Y3GaVS7 [P63, #173] was studied in ML-r2SCAN and HSE06, where its refractive index equals 2.52. Within ML-r2SCAN, MoSb2O8 [P-1] is found to have a refractive index of 2.19. C4H6BMnF5N2 [C2/c, #15] was studied in ML-r2SCAN+rVV10 and HSE06, where its refractive index equals 1.504. Ag2In2SnS6 [P-1, #2] was studied in ML-HSE06, where its refractive index equals 2.48. Within ML-HSE06, Sr2BRh3O8 [R-3m, #166] is found to have a refractive index of 2.15. Within ML-HSE06, gallium telluride [P63mc, #186] is found to have a refractive index of 2.86. Within ML-r2SCAN, of the electrons alone, at long wavelengths, Ag2Cr3TaS8 [Pmna, #53] is found to have a refractive index of 3.32. strontium orthoplumbate [P42/ncm, #138] was studied in ML-r2SCAN0, of the electrons alone, at long wavelengths, where its refractive index equals 1.95. Cs6Mn5Be2Cu3O16 [Ima2, #46] was studied in ML-r2SCAN+U and HSE06, where its refractive index equals 1.89. Within ML-r2SCAN, magnesium nitride [R-3c, #167] is found to have a refractive index of 2.33. RaMgH12C14N4O4 [Cc, #9] was studied in ML-HSE06, where its refractive index equals 1.640. Within ML-HSE06, In6Mo4PbWO24 [R3c] is found to have a refractive index of 2.27. Within ML-r2SCAN+U and HSE06, AgNiRhF6 [P312] is found to have a refractive index of 1.635. Within ML-HSE06, AgBS2 [C2/c] is found to have a refractive index of 2.38. SrAl2SiS6 [P1] was studied in ML-HSE06, where its refractive index equals 2.13. KSnIO6 [P312, #149] was studied in ML-r2SCAN, where its refractive index equals 1.69. Within ML-HSE06, Sr2SbVO6 [I4/m, #87] is found to have a refractive index of 2.05. Within ML-HSE06, Cs2AgGaCl6 [I4/mmm, #139] is found to have a refractive index of 1.83. Within ML-r2SCAN, RbLi2P3O9 [P-1, #2] is found to have a refractive index of 1.510. Within ML-HSE06, KBi3O4Cl2 [Cmcm, #63] is found to have a refractive index of 2.03. Within ML-HSE06, Er3AsO3 [C2/m] is found to have a refractive index of 2.51. Within ML-HSE06, Ba3Sr4O7 [Immm, #71] is found to have a refractive index of 1.88. Within ML-HSE06, Li2ZnO2 [I222, #23] is found to have a refractive index of 1.77. Within ML-HSE06, nickel metasilicate [Cc, #9] is found to have a refractive index of 1.667. Within ML-HSE06, Hf3GeO8 [P-1, #2] is found to have a refractive index of 2.04. CaSnAsP [Ima2, #46] was studied in ML-r2SCANh, of the electrons alone, at long wavelengths, where its refractive index equals 3.10. Ag2ZnGeSe4 [I-4] was studied in ML-HSE06, where its refractive index equals 2.69. Within ML-r2SCAN, CsAgAc2F8 [I41/a, #88] is found to have a refractive index of 1.553. PbAgSbF6 [P42nm, #102] was studied in ML-HSE06, where its refractive index equals 1.666. cadmium thioaluminate [Imma, #74] was studied in ML-HSE06, where its refractive index equals 2.33. Within ML-PBE0, of the electrons alone, at long wavelengths, Ba2Nb2O7 [C2/m] is found to have a refractive index of 1.71. Within ML-r2SCAN, CaBe4S5 [C2/m, #12] is found to have a refractive index of 2.21.